# ML estimates for materials that may not exist

When the (10-17) surface of SrTbIr4 (R-3m) is calculated with ML-DFT-r2SCAN, the γ_surf is 1.7 J m-2.

When MgNb2O6(010) [Pbcn] on a La2O2Te(102) [I4/mmm] substrate, fit 2 is calculated with ML-r²SCAN+rVV10 (remark: this method failed a lab check), the work of separation is 1.0 J m-2.

We ran an ML model of the study of a defect (r²SCAN, against HSE06's band edges) on a P substitutional on S (P_S) in MgS (Fm-3m, No. 225) (remark: further charges may be stable) and found that its defect formation energy at mid-gap under the most favorable growth conditions is 0.9 eV.

We ran ML-DFT-r2SCAN on a neutral Ga vacancy in V12Pt3Ga (Pmmm) (Ga-rich) and found that its E_f is 3.7 eV.

We ran ML-DFT-r2SCAN on La4Cu17Sn17 (I4cm) and found that its K_0 is 86 GPa.

When a (100)-oriented W3V surface (Pm-3n, No. 223) is calculated with ML-DFT-r2SCAN, the workfunction is 4.4 eV.

When a Ni substitutional on Bi (Ni_Bi) in sillenite Bi12SiO20 is calculated with ML-r²SCAN with HSE06 band edges (remark: further charges may be stable), the (0/-1) thermodynamic transition level above the valence band edge is 1.1 eV.

We ran ML-r²SCAN with HSE06 band edges on the Ni3Sn4/AlN(0001) metal-semiconductor junction (remark: this method failed a lab check) and found that its n-type Schottky barrier height is 2.5 eV.

We ran ML-DFT-r2SCAN on SrCu(SO4)2 (P-1, No. 2) and found that its average electron effective mass is 28 m_0.

When Ba7CaNb4Co4O24 (Cc, No. 9) is calculated with ML-r²SCAN+U, the hole effective mass m_p* is 5 m_0.

We ran ML-r²SCAN+rVV10 on 1L BiOBr in contact with NbC(100) and found that its work of adhesion W_adh for rigid separation is 0.5 J m-2.

When a P substitutional on Si (P_Si) in Sr2GeSiAs4 (I-4, No. 82) is calculated with ML-DFT-HSE06 (remark: further charges may be stable), the (+1/0) thermodynamic transition level above the valence band edge is 0.9 eV.

We ran ML-r²SCAN with HSE06 band edges on the ScNi/InP(110) metal-semiconductor junction (remark: this method failed a lab check) and found that its n-type Schottky barrier height is 0.1 eV.

We ran ML-HSE06 + spin-orbit coupling on the interface of Ga0.25In0.75As with In0.1875Al0.8125As0.375Sb0.625 (substrate: AlSb(001)) (remark: this method failed a lab check) and found that its valence band offset of In0.75Ga0.25As with respect to In0.1875Al0.8125As0.375Sb0.625 is 0.0 eV.

We ran ML-DFT-r2SCAN on the (111) surface of HfPd2Ge (P4/mmm) and found that its workfunction is 4.5 eV.

When As80C14Ga6 glass is calculated with ML-DFT-HSE06 (remark: a learned potential made the glass), the estimated band gap E_g excluding band-tail states is 1.8 eV.